Learned estimates of DFT results:

ML-r2SCAN predicts that VZn₂Mo in Pm3̄m, No. 221 has a vibrational free energy (600 K) of -139 meV/atom. ML-r2SCAN predicts that Sc3ZnGa2 in P-3m1 has a volume of 18.6 Å³ per atom. ML-r2SCAN predicts that CaLaNi₃Ge₂₀ in Pnma, No. 62 has a resistivity times mean free path of 34.9 ×10⁻¹⁶ Ω m². ML-r2SCAN+U shifted to the HSE06 gap gives Ce₂CoO₄ in Pm, No. 6 an estimated onset above band gap of 0.068 eV. ML-r2SCAN gives ZnGa2Se2S2 in P1 a hole Frohlich coupling of 1.01. ML-r2SCAN gives SmOs₄As₁₂ in Im3̄, No. 204 (remark: probably metallic, and in good metals electrons carry most of the heat) a minimum lattice thermal conductivity of 0.90 W/(m K). ML-r2SCAN+rVV10 gives La₂BiO₂ (101) covered by erbium arsenide (100), lattice match 2 a shortest distance across of 2.23 Å. ML-r2SCAN gives K₄Ca₃Mg₂Mn₃Se₁₂ in P1̄, No. 2 an elastic constant (C13) of 22 GPa.